1. Rh2Mo3CoBe2Sc5 (space group P6/mmm): ML-r2SCAN meta-GGA formation energy from the elements -0.33 eV/atom
2. Sb (space group R-3m), dilute Pd solute: ML-r2SCAN+rVV10 heat of solution with respect to the pure elemental solute 0.13 eV
3. V3Sn/4H-SiC(000-1) interface: ML-r2SCAN with HSE06 band edges (remark: this method failed a lab check) electron barrier height 1.39 eV
4. amorphous Fe96Al4 oxynitride with 13% N: ML-r2SCAN+rVV10 (remark: a learned potential made the glass) elastic modulus 108 GPa
5. tantalum phosphide (001)/tin dioxide (100), lattice match 2: ML-r2SCAN+rVV10 (remark: this method failed a lab check) work of separation 4.56 J/m^2
6. Cu2Y (space group I4/mmm), Cu–Y exchange defect, charge: 0: ML-r2SCAN meta-GGA site-exchange energy for two neighboring atoms 2.68 eV
7. La4AsTe3 (space group Cmmm), (010) surface plane: ML-r2SCAN+rVV10 specific surface energy 0.64 J/m^2
8. a-Te-Ge-Ga (16 at.% Ge and 12 at.% Ga, balance Te): ML-r2SCAN with HSE06's shift (remark: a learned potential made the glass; this method failed a lab check) estimated optical gap E_opt from Tauc extrapolation 0.63 eV
9. Sc3Si5/AlGaN2(000-1) interface: ML-r2SCAN meta-GGA interfacial energy σ -0.08 J/m^2
10. AuCoTe2 (space group R-3m): ML-r2SCAN meta-GGA room-temperature resistivity 40.3 micro-ohm cm
11. Hf32O9Br27 (space group P3m1): ML-r2SCAN meta-GGA estimated energy gap 0.00 eV
12. Ru3Ca electrode on silica: ML-r2SCAN meta-GGA (remark: a learned potential made the glass) unrelaxed W_sep 1.84 J/m^2
13. a-B0.907C0.093:H (14 at.% H, 2.624 g/cc): ML-r2SCAN+rVV10 (remark: a learned potential made the glass) elastic modulus 450 GPa
14. 1L zirconium nitride chloride/rhodium(111): ML-r2SCAN+rVV10 with HSE06 band edges (remark: this method failed a lab check) electron barrier height 0.25 eV
15. MgSiSbP (space group I212121): ML-r2SCAN meta-GGA (remark: without LO-TO splitting) highest phonon wavenumber at q = 0 (without LO–TO splitting) 435 1/cm
16. Pb2CaO3 (space group C2/c), (11-1) surface plane, from the bulk band edges: ML-r2SCAN meta-GGA VBM depth below vacuum 4.63 eV